Estimates, from a fitted model

Columns: ML-estimated forbidden gap [eV]; ML-estimated maximum zone-centre phonon frequency [cm-1]; ML-estimated Debye temperature θ_D [K]
BaGeSe₃ = 1.96 310 183
Zn₀.₈₅Mn₀.₁₅P₂ = 1.25 460 411
Cd₀.₉₂Zn₀.₀₈Te = 1.56 170 164
La₀.₂₂Ti₁.₇₈O₂.₂₈N₀.₆₆ = 0.35 750 637
Cs₂Sn₀.₉₇Ga₀.₀₂I₅.₉₈ = 1.24 170 98.0
EuAsW₁.₇Mo₀.₃S₉ = 1.63 520 201
MoNaO₂F₃ = 4.17 960 288
KBiTe₂ = 0.58 130 166
Ba₀.₀₆SnSbPb₁.₉₄O₆.₅ = 3.10 750 318
NbSbOs = 0.97 220 301
Ho₃Fe₀.₂Sc₁.₈Ga₃O₁₂ = 3.81 740 492
SrNdAlO₄ = 5.47 700 531
CsV(CuS₂)₂ = 1.49 470 232
La2Mn2O3S0.5Se1.5 = 1.51 510 290
Cs₂KFeCl₆ = 2.22 300 172
CuIrSO = 1.16 610 253
monoclinic Zn₁.₆Ba₀.₄MoSeO₇ (space group P2₁, No. 4) = 4.04 950 288
TlSbS₃ = 1.66 360 169
Na₀.₄₅K₀.₁₅CoO₂ = 0.98 740 368
Cs₂BrP₂S₇ = 2.82 640 158
trigonal Ba₂Ge(AsS₃)₂ (space group P3̄, No. 147) = 2.38 420 225
NaS4SiTl = 2.62 570 191
orthorhombic CsPb₀.₃₉Sn₀.₆₁I₃ (space group Pnma, No. 62) = 1.31 120 114
Ca0.9Mn0.1O = 4.71 450 608